ZnMgBaSb<sub>2</sub> [Ama2] by ML-r2SCAN+rVV10 and r2SCAN => (e<sub>31</sub>,f²/ε)_max 3.31 GPa
MgSi(TeO4)3 [R3c] by ML-r2SCAN => (e<sub>31</sub>,f²/ε)_max 0.76 GPa
Li<sub>6</sub>K<sub>5</sub>B<sub>11</sub>O<sub>22</sub> [C2] by ML-r2SCAN => (e<sub>31</sub>,f²/ε)_max 1.06 GPa
Tl3Cu3V2S8 [C2] by ML-r2SCAN+rVV10 and r2SCAN => (e<sub>31</sub>,f²/ε)_max 0.58 GPa
Al<sub>2</sub>CdTe<sub>2</sub>Se<sub>2</sub> [C2] by ML-r2SCAN+rVV10 and r2SCAN => (e<sub>31</sub>,f²/ε)_max 0.35 GPa
NbAgO<sub>3</sub> [R3m] by ML-r2SCAN => (e<sub>31</sub>,f²/ε)_max 47.06 GPa
TlAuI<sub>4</sub>O<sub>12</sub> [C2] by ML-r2SCAN => (e<sub>31</sub>,f²/ε)_max 1.86 GPa
CdCaBaSbAs [Cmc2<sub>1</sub>] by ML-r2SCAN+rVV10 and r2SCAN => (e<sub>31</sub>,f²/ε)_max 1.01 GPa
PbSrGeO<sub>4</sub> [P2<sub>1</sub>2<sub>1</sub>2<sub>1</sub>] by ML-r2SCAN => (e<sub>31</sub>,f²/ε)_max 0.50 GPa
KSbP<sub>2</sub>S<sub>6</sub> [P2<sub>1</sub>] by ML-r2SCAN => (e<sub>31</sub>,f²/ε)_max 1.34 GPa
Be<sub>2</sub>TeSe [P-4m2] by ML-r2SCAN+rVV10 and r2SCAN => (e<sub>31</sub>,f²/ε)_max 1.16 GPa
KVSbF6 [P3] by ML-r2SCAN+U+rVV10 and HSE06 => (e<sub>31</sub>,f²/ε)_max 3.05 GPa
SnTeO<sub>4</sub> [I4<sub>1</sub>md] by ML-r2SCAN+U and HSE06 => (e<sub>31</sub>,f²/ε)_max 2.23 GPa
In7AlSb8 [F-43m] by ML-r2SCAN+rVV10 and r2SCAN => (e<sub>31</sub>,f²/ε)_max 0.11 GPa
HgAgGeS<sub>3</sub> [Cm] by ML-r2SCAN => (e<sub>31</sub>,f²/ε)_max 2.81 GPa
SnMnMgScO<sub>6</sub> [Pc] by ML-r2SCAN+U and HSE06 => (e<sub>31</sub>,f²/ε)_max 5.72 GPa
VInIF<sub>6</sub> [P3] by ML-r2SCAN+U+rVV10 and HSE06 => (e<sub>31</sub>,f²/ε)_max 0.90 GPa
Cd<sub>8</sub>Se<sub>3</sub>S<sub>5</sub> [I-4] by ML-r2SCAN+rVV10 and r2SCAN => (e<sub>31</sub>,f²/ε)_max 1.17 GPa
Be<sub>2</sub>ZnSeS<sub>2</sub> [Cmc2<sub>1</sub>] by ML-r2SCAN => (e<sub>31</sub>,f²/ε)_max 0.25 GPa
ZnMg<sub>2</sub>S<sub>3</sub> [Imm2] by ML-r2SCAN => (e<sub>31</sub>,f²/ε)_max 1.17 GPa
Fe<sub>8</sub>CoZn<sub>3</sub>O<sub>16</sub> [P-4m2] by ML-r2SCAN+U and HSE06 => (e<sub>31</sub>,f²/ε)_max 0.00 GPa
As<sub>2</sub>S<sub>2</sub>Se [R3m] by ML-r2SCAN+rVV10 and r2SCAN => (e<sub>31</sub>,f²/ε)_max 5.99 GPa
GaAlZnSeS<sub>3</sub> [P1] by ML-r2SCAN => (e<sub>31</sub>,f²/ε)_max 0.41 GPa
TiCs<sub>2</sub>F<sub>6</sub> [P321] by ML-r2SCAN => (e<sub>31</sub>,f²/ε)_max 0.00 GPa